Estimates for ideal, clean interfaces

ThN(100) on a Nb21S8(110) substrate | ML-predicted r²SCAN+rVV10 | work of separation: 2.53 J/m²
Pm-3m TiRu(100) on P6/mmm TiB2(0001) | ML-predicted r²SCAN+rVV10 | work of separation: 6 J/m²
Ru(0001) on Na2O(110) (antifluorite structure) | ML-predicted r²SCAN+rVV10 (remark: this method failed a lab check: a work of adhesion's change between two substrates) | work of separation: 1.24 J/m²
ZrW2(100) on a FePt(100) substrate | ML-predicted r²SCAN+rVV10 | work of separation: 5.1 J/m²
R-3m Bi4Te3(10-14) on Immm CsS(010) | ML-predicted r²SCAN+rVV10 | work of separation: 0.37 J/m²
ZrSi(001) on a ScRh3(111) substrate | ML-predicted r²SCAN+rVV10 | work of separation: 4.02 J/m²
Bi(01-12) on a TaIr3(110) substrate | ML-predicted r²SCAN+rVV10 | work of separation: 3.11 J/m²
TiH2(101) on a SrAu2O4(100) substrate | ML-predicted r²SCAN+rVV10 (remark: this method failed a lab check: work of separation) | work of separation: 4.28 J/m²